A fitted model's guesses.

We ran ML-r2SCAN+rVV10 with HSE06 band edges on Pnma IrSi(101) on P-3m1 MgCl2(0001) (remark: this method failed a lab check) and found that its n-type barrier height is 2.7 eV.
We ran ML-r2SCAN+rVV10 on P63/mmc Ti2AlN(0001) on R3m MoS2(0001) (remark: this method failed a lab check) and found that its work per unit area to separate the interface into two free surfaces is 2.5 J m⁻².
We ran ML-r2SCAN on Sc12Ga12Ir3RuO8 [P4/mmm] and found that its bulk modulus B is 138 GPa.
When the InxGa1−xAs (x = 0.875)/In0.4375Al0.1875Ga0.375As heterojunction (substrate: InP(001)) is calculated with ML-HSE06 + spin-orbit coupling (remark: this method failed a lab check), the conduction-band edge of In0.4375Al0.1875Ga0.375As above that of In0.875Ga0.125As is 0.4 eV.